# Learned estimates of DFT results for possibly hypothetical materials

ML-HSE gives La7AcNb24O72 [P1] a predicted E_gap of 3.77 eV.